Machine-learning estimates, not calculations

compound	theory	remark	interfacial work of separation [J/m²]
RuAl(100) [Pm-3m]/Ni2In3(0001) [P-3m1] interface	surrogate r2SCAN+rVV10	-	3.65
P213 RuSi(110) on I-42d CuInSe2(110)	surrogate r2SCAN+rVV10	-	1.45
NbRh3(100) [Pm-3m]/Rh(100) [Fm-3m] interface	surrogate r2SCAN+rVV10	-	6.63
MnPd(110) [P4/mmm]/BeS(111)B [F-43m] interface	surrogate r2SCAN+rVV10	this method failed a lab check: work of separation	1.22